# Approximate values from a learned model for materials that may not exist (not calculations)

Calculations on BL AlTe with ML-r²SCAN+rVV10 (remark: this method failed a lab check) yield a work of separation of 0.215 J/m^2.
With ML-r²SCAN+rVV10, we obtain for BL CdPSe3 (remark: this method failed a lab check) a work of separation of 0.249 J/m^2.
With ML-r²SCAN+rVV10, we obtain for BL ZrTe5 (remark: this method failed a lab check) a work of separation of 0.270 J/m^2.
With ML-r²SCAN+rVV10, we obtain for BL TaRh2Se3 (remark: this method failed a lab check) a work of separation of 0.371 J/m^2.
With ML-r²SCAN+rVV10, we obtain for bilayer PbCl2S4 (remark: this method failed a lab check) a work of separation of 0.273 J/m^2.
Calculations on bilayer YMgAs with ML-r²SCAN+rVV10 (remark: this method failed a lab check) yield a work of separation of 0.387 J/m^2.
Calculations on BL Nb2NiTe6 with ML-r²SCAN+rVV10 (remark: this method failed a lab check) yield a work of separation of 0.356 J/m^2.
Calculations on BL BiS2O5(OH) with ML-r²SCAN+rVV10 (remark: this method failed a lab check) yield a work of separation of 0.319 J/m^2.